Machine-learning estimates, not calculations

Task: estimate the ML-estimated r2SCAN result for Bi_int^+3 in bulk 2H-WS2.
Answer: long-range migration barrier 1.58 eV

Task: estimate the ML-predicted HSE06 result for the N_i defect adjacent to an extra Ni atom between lattice sites in Si-I (remark: shallow levels aren't counted).
Answer: ε(0/-1) above the valence band maximum 0.76 eV

Q: What does estimated HSE06 give for the Li-on-La substitution and the Cu_i defect on neighbouring sites in hexagonal La2O3 (space group P-3m1) (remark: shallow levels aren't counted)?
A: The transition level for -1/-3 relative to the VBM is 4.91 eV.

Q: What does estimated HSE06 give for Be on Ge's site next to Sr on Ge's site in α-quartz GeO2 (space group P3121)?
A: The binding energy when E_F lies at the conduction band's bottom is -1.77 eV.

Task: estimate the estimated r2SCAN result for Ni(Ca) diffusing via V(Ca) carrying total charge 0 in CaF2 (space group Fm-3m) (fluorite-type).
Answer: diffusion barrier 2.36 eV

Q: What does estimated HSE06 give for Li(Al) diffusing via V(Al) [-5] in wurtzite AlN?
A: The migration energy is 2.17 eV.

Task: estimate the ML-predicted HSE06 result for a single Sn atom replacing Al and a single Ni interstitial on neighbouring sites in alpha-Al2O3 (space group R-3c).
Answer: binding energy (attraction positive) for Sn_Al(-1) + Ni_i(0) → Sn_Al–Ni_i(-1) 0.87 eV

Task: estimate the ML-HSE06 result for Zr at a Si site beside a Zn_Si substitution in alpha-quartz SiO2 (space group P3221) (remark: shallow levels aren't counted).
Answer: transition level above valence band (0/-1) 2.35 eV